Within ML-r2SCAN+rVV10, a lead(001) coating on thorium dioxide (111) (remark: this method failed a lab check) is found to have a W_sep of 0.4 J m⁻².